# Properties predicted by machine learning for possibly hypothetical materials

Compound; Symmetry; Method; Reflectance R(λ_dip) [%]
LaGa₃Si₂; P6/mmm; ML-DFT (r2SCAN); 61.8
LaYV₂Si₄; Cmmm; ML-DFT (r2SCAN); 44.2
MgZrZn₅In₃; R3̄m; ML-DFT (r2SCAN); 63.3
Hf₂Zn₃Ni; Pmm2; ML-DFT (r2SCAN); 42.7
Sr2CoSc3; Fmmm; ML-DFT (r2SCAN); 46.8
La₃YPd₄; Pmmm; ML-DFT (r2SCAN); 40.6
Ni₃PdZn₆; R3̄m; ML-DFT (r2SCAN); 44.6
ScPt₄Ga₃; Pmmm; ML-DFT (r2SCAN); 45.8
Sr₂ScRhO₆; Fm3̄m; ML-r2SCAN+U; 7.8
MgAuAl2; Cmcm; ML-DFT (r2SCAN); 55.8
Zn2Ga4Ag7; R32; ML-DFT (r2SCAN); 73.0
RhIrCuSn; F4̄3m; ML-DFT (r2SCAN); 45.6
SrAuZnIn₂; I4̄m2; ML-DFT (r2SCAN); 49.3
TmMgCrSi₂Ni₃Ag; I4/mmm; ML-DFT (r2SCAN); 43.3
Sc2VGa; Fm-3m; ML-DFT (r2SCAN); 43.4
Ba₂Sc₁₅AlSn₅Rh₂₂; Cm; ML-DFT (r2SCAN); 39.7